formula & space group & system & method & remark & result \\
\hline
Sr$_{2}$GeO$_{4}$ & I4/mmm, no. 139 & O self-interstitial (O$_{i}$) & ML-r²SCAN with HSE06 band edges & further charges may be stable & trap level E$_{t}$ − E$_{v}$ (+/0) 0.78 eV \\
BaCuPH & P4/nmm, no. 129 & - & ML-HSE06 & - & estimated energy gap 0.00 eV \\
GaIr on a HfSiO$_{4}$ substrate & - & - & ML-r2SCAN & a learned potential made the glass; this method failed a lab check & effective gate work function φ$_{m}$,eff 4.44 eV \\
BiGaSeS$_{2}$ & P2$_{1}$/m, no. 11 & O replacing S (OS), optimal growth conditions for forming the defect & ML-r²SCAN+rVV10 with HSE06 band edges & further charges may be stable & midgap formation energy 0.54 eV \\
Sc$_{2}$O$_{3}$/InAlAs$_{2}$ & - & - & ML-r²SCAN with hybrid band edges & a learned potential made the glass; this method failed a lab check & conduction band discontinuity ΔE$_{c}$ (positive if higher in the insulator) 1.75 eV \\
P63/mmc V2GaC(0001) on R3m GeTe(11-20) & - & - & ML-r²SCAN+rVV10 with HSE06 band edges & this method failed a lab check & electron barrier height 0.34 eV \\
Mg$_{2}$Rh$_{2}$O$_{5}$ & Cmcm, no. 63 & - & ML-r2SCAN & - & hole effective mass 3.4 m_e \\
BiAl2S4(103) surface & #126 & from the bulk band edges & ML-r2SCAN & - & ionization potential 6.43 eV \\
1L WSi$_{2}$N$_{4}$ supported on RuO$_{2}$(110) & - & - & ML-r²SCAN+rVV10 & - & work of separation without relaxation 0.41 J/m² \\
Rb$_{2}$O(111) (Fm$\bar{3}$m) grown on Bi$_{2}$O$_{2}$S(110) (Pnnm) & - & - & ML-r²SCAN+rVV10 with HSE06 band edges & - & valence band discontinuity ΔE$_{v}$ (positive if higher in the film) 0.54 eV \\
Ba$_{5}$Pa$_{4}$O$_{15}$ & I$\bar{4}$, no. 82 & - & ML-HSE06 & - & optical permittivity ε$_{opt}$ 3.94 \\
Mg$_{2}$Be$_{4}$AlCu & C2/m, no. 12 & - & ML-r2SCAN & - & ω$_{p}$ 5.85 eV \\